Estimates, from a fitted model

material=tetragonal calcium tungsten iridium oxide (CaW0.8Ir0.2O4) (I41/a), property=ML-estimated c-axis length, value=1.196 nm